Learned estimates of DFT results (not first-principles results)

a film of Ni on Si(110), with interfacial N was studied in ML-r2SCAN, where its interface energy equals -1.56 J/m².
a film of Ni(111) on Nb2O5(111) was studied in ML-r2SCAN+rVV10 with HSE06 band edges, where its electron barrier equals 0.59 eV.
Ag2 Ca6 Cd3 In6 Pb9 (Cmmm) was studied in ML-r2SCAN, where its bulk modulus equals 43.8 GPa.
Sb2SF4 (Pmmn) was studied in ML-HSE06, where its estimated band gap equals 3.30 eV.
The Sr–Ir antisite pair in Ir3 O12 Sr5 (P-62m) (charge: 0) was studied in ML-r2SCAN, where its energy to exchange two nearby atoms equals 4.10 eV.
Br8 In3 Mn1 Tl3 (R-3m) was studied in ML-r2SCAN+U+rVV10, where its hole mass equals 0.65 m_e.
Within ML-r2SCAN, the (110) surface of Mg2Pt2Al (P4/mbm) is found to have a work function of 3.94 eV.
Within ML-r2SCAN, ScPt2In (P4/mmm) is found to have a plasma frequency of 5.83 eV.
Within ML-r2SCAN, Zr0.52Mg0.31La0.17O1.605 glass (remark: a learned potential made the glass) is found to have a static dielectric constant of 21.1.
Ca2 Ge2 Ni1 (C2/m) was studied in ML-r2SCAN, where its plasma frequency equals 3.16 eV.
Within an ML model of the study of adsorption in HSE06 (starting from r2SCAN's structures), the (010) surface of Pt2 Se4 Ti1 (C2/m) is found to have an adsorption energy of S by HSE06 of -0.04 eV.
Within ML-r2SCAN+U, LaNiInRuO6 (P-1) is found to have a mean electron effective mass of 4.5 m_e.
Ag15 O24 Ti4 (P-3m1) was studied in ML-r2SCAN+U (remark: without LO-TO splitting), where its highest zone-center phonon frequency equals 703 cm-1.
The (0001) surface of Be2 N2 Nb1 (P63/mmc) was studied in ML-r2SCAN, where its ionization energy equals 3.25 eV.
Within ML-r2SCAN, CaB4 (P4/mbm) is found to have a mean linear thermal expansion at 300 K of 6.0 ppm/K.
Cl3 O1 V1 (P-421m) (at T = 300 K) was studied in ML-r2SCAN+rVV10, where its isotopically pure lattice thermal conductivity equals 1.04 W/(m K).
The (011) surface of C10H12Br2O2 (P-1) was studied in ML-r2SCAN, where its surface energy equals 0.05 J/m2.
The (001) surface of Na2ScTi (P4/nmm) was studied in ML-r2SCAN+D4, where its work function equals 2.85 eV.
Within ML-r2SCAN, a neutral vacant S site (VS) in Co1 S2 W1 (P63/mmc) (S-rich conditions) is found to have a formation energy of 3.35 eV.
Within ML-r2SCAN+rVV10, Mn1 S4 Y2 (Fd-3m) (at T = 300 K) is found to have an isotopically pure lattice thermal conductivity of 7.4 W/(m K).
The (110) surface of Hg27 S26 Sb1 (F-43m) was studied in ML-r2SCAN, where its work function equals 5.39 eV.
Within ML-r2SCAN+rVV10 with HSE06 band edges, orthorhombic SiSe2(110)/rhombohedral CuInO2(01-12) is found to have a valence offset (film less substrate) of -1.05 eV.
Sb4 Se4 Te1 (Cm) was studied in ML-HSE06, where its estimated band gap equals 0.20 eV.
Interstitial Cs (Cs_{i}) in As1 Cs1 F6 (R-3m) was studied in ML-r2SCAN with HSE06 band edges (remark: further charges may be stable), where its transition level above valence band (+1/0) equals 6.42 eV.